crystal, functional, remark, energy of formation from the elements [eV per atom]
amorphous B/Al-doped SiO2 (13 cation % B and 11 cation % Al), ML-r2SCAN+rVV10, a learned potential made the glass, -2.93
a-SiB1.071C4.071N (2.934 g/cc), ML-r2SCAN+rVV10, a learned potential made the glass, 0.15
"amorphous tantalum-gallium-germanium-selenium (46 at.% Ta, 34 at.% Ga, 14 at.% Ge and 6 at.% Se)", ML-r2SCAN+rVV10, a learned potential made the glass, -0.10
amorphous Ti66Zr28Mg6, ML-DFT (r2SCAN), a learned potential made the glass, 0.15
amorphous Ti34Co50P16, ML-DFT (r2SCAN), a learned potential made the glass, -0.43
a-Si32B9O21.8N37.2, ML-r2SCAN+rVV10, a learned potential made the glass, -1.61
copper-aluminum amorphous alloy (66 at.% Cu and 34 at.% Al), ML-DFT (r2SCAN), a learned potential made the glass, -0.14
"amorphous silver-antimony-boron-phosphorus (11 at.% Ag, 53 at.% Sb, 26 at.% B and 10 at.% P)", ML-r2SCAN+rVV10, a learned potential made the glass, 0.16